1. Pm-3m TiTc(110) on Fm-3m Li3Sb(111): ML-r2SCAN+rVV10 (remark: this method failed a lab check) interfacial work of separation 1.67 J m-2